However they are worded, all statements below give machine-learned estimates of the named method's results, not calculations or measurements. Some random noise has been added.

According to estimated HSE06, the defect-pair binding energy for the nearest-neighbour pair of a single H interstitial and C at an interstitial site in Sc2O3 (Ia-3) (remark: all defects neutral) equals 3.87 eV.
Note that the estimated r2SCAN minimum segregation energy (interface minus semiconductor interior, at the most favourable site) for an extra O atom between lattice sites located at the Si(110)/Pt boundary (remark: an idealized interface) is -1.56 eV.
Entry for the interface between Ca(111) and B-ended W2B(001) (CuAl2 structure) containing H at an areal density of 6.5 nm^-2 (remark: not checked against measurements): estimated r2SCAN work of separation = 1.6 J/m².
The short answer is that the estimated HSE06 pair binding energy (energy of the isolated neutral defects minus that of the neutral pair) for the first-neighbour pair formed by the Na-on-Hf substitution and a single Si vacancy in HfSiO4 is 3.6 eV.
Our estimated HSE06 estimate of the defect binding energy (pair and separate parts all uncharged, positive means bound) for a defect pair in ZnTe (F-43m) with Mo at an interstitial site next to the Hf-on-Zn substitution is 1.4 eV.
The entry for the Pt(111)/HfO2(001) (baddeleyite structure) junction incorporating C at a dose of 1.3e15 cm^-2 (remark: not checked against measurements) records the estimated r2SCAN relaxed adhesion energy (work per area to split the interface, minimized over which surface keeps the impurity) as about 0.78 J/m2.
The estimated HSE06 total neutral-cluster binding energy for a single In2Al2V defect in germanium is 3.1 eV.
The entry for the first-neighbour pair formed by Fe substituting for Al and an extra B atom between lattice sites in AlAs records the estimated HSE06 neutral-state binding energy as 2.40 eV.
The value we adopt for the estimated r2SCAN impurity-modified work of separation of the Sc(0001)/TiSi-ended Mn5Si3-type Ti5Si3(0001) junction incorporating an amount of S equivalent to 0.94 ML (remark: not checked against measurements) is about 1.4 J/m².
Turning to an extra Ta atom between lattice sites next to a single Bi atom replacing Se in bulk 2H-WSe2, the estimated HSE06 neutral-pair binding energy (positive when the pair is more stable than its separate neutral parts) amounts to 0.7 eV.
For a single Cr atom replacing Si as a nearest neighbour of interstitial Ta in SiGe, ordered as zinc blende (the real alloy is random), we find the estimated HSE06 neutral binding energy (referenced to the two isolated neutral defects, positive if pairing is favoured) to be about 2.4 eV.
The segregation energy per atom (most stable interface position minus a position inside the semiconductor) for substitutional N at the Ti2N/Si(001) interface (remark: an idealized interface), according to estimated r2SCAN, is -3.15 eV.
The defect-defect binding energy obtained with estimated HSE06 for the Au_i defect immediately neighbouring the H-on-O substitution in rutile SnO2 (remark: all defects neutral) is about 2.5 eV.
As for one N atom in place of a host Si atom at the interface between amorphous In0.8Nb0.2O1.7 and Si(001) (remark: an idealized interface; a learned potential made the glass), the bulk-to-interface segregation energy with estimated r2SCAN comes out at -1.8 eV.
The value we adopt for the estimated HSE06 pair binding energy of the 1NN complex of Be on the Si sublattice with Au on the Si sublattice in SiGe (F-43m) (remark: all defects neutral) is 0.77 eV.
